# Output of a DFT surrogate for materials that may not exist

| crystal | space group | theory | onset of direct absorption at 10 per μm [eV] |
|---|---|---|---|
| Lu5O7 | Cm | ML-r²SCAN+U shifted to the HSE06 gap | 2.20 |
| MoCoHo₂SeO₅ | No. 99 | ML-r²SCAN shifted to the HSE06 gap | 2.21 |
| C15H15BrO6 | P21 | ML-r²SCAN+rVV10 shifted to the HSE06 gap | 4.48 |
| SbSF₃ | No. 19 | ML-r²SCAN shifted to the HSE06 gap | 4.54 |
| CoGa₉Al₁₅HfSb₂₅ | No. 2 | ML-r²SCAN+rVV10 shifted to the HSE06 gap | 1.73 |
| U₂KCs₂O₇ | No. 63 | ML-r²SCAN+U shifted to the HSE06 gap | 4.71 |
| La₄H₁₂AuN | No. 129 | ML-r²SCAN+rVV10 shifted to the HSE06 gap | 2.92 |
| In₂SiTe₃ | No. 2 | ML-r²SCAN+rVV10 shifted to the HSE06 gap | 1.51 |